All values below are estimates from a machine-learned model of what the named method would give, not calculations or measurements. Some random noise has been added.

Note that the ML-r2SCAN+rVV10 impurity-modified work of separation for the Cu(111)/Si-ended La2SiO5(010) (X1 oxyorthosilicate structure) junction incorporating Si at a dose of 1.3e15 cm^-2 (remark: this method failed a lab check: a work of adhesion's change between two substrates) is 0.7 J/m².
For the Nb(110)/Ti-ended 211 MAX-type Ti2AlN(0001) boundary decorated with 1 ML of B (remark: this method has passed no lab check, and failed one on pairs that react), the impurity-modified work of separation at the ML-r2SCAN+rVV10 level of theory is 5.87 J/m2.
Method: ML-r2SCAN; property: interfacial work of separation (both surfaces relaxed, impurity retained by the one that binds it more strongly); structure: the interface between Ni(001) and HfO2(101) (tetragonal zirconia structure) containing Cl at a coverage of 0.27 ML (remark: not checked against measurements); value: 0.1 J/m².
Property: work of separation (relaxed, with the impurity staying on whichever surface gives the lower energy); system: TiN(001) deposited over 10.2 atoms/nm² of Cr on Ta-ended Ta2AlC(0001) (211 MAX structure) (remark: this method has passed no lab check, and failed one on pairs that react); ML-r2SCAN+rVV10 value: about 3.76 J/m².
For the relaxed work of separation of a layer of TiN(001) on a substrate of Zr-ended ZrB2(0001) (aluminium diboride structure) with 0.14 ML of Ti sandwiched between them (remark: this method has passed no lab check, and failed one on pairs that react), ML-r2SCAN+rVV10 yields 2.1 J/m2.
Density functional theory with ML-r2SCAN+rVV10 puts the separation energy per unit area (after relaxation, impurity kept on the side that minimizes the energy) for Si-ended La2SiO5(010) (X1 oxyorthosilicate structure) coated with Rh(111), with O impurities at 4.8e14 cm⁻² at the boundary (remark: this method failed a lab check: a work of adhesion's change between two substrates) at 1.2 J/m².
The ML-r2SCAN functional places the work of separation after relaxation for the RuAl(110)/YF3(001) (β-YF3 structure) interface after the addition of 5.7 atoms of O per square nanometre (remark: not checked against measurements) at 0.8 J/m2.
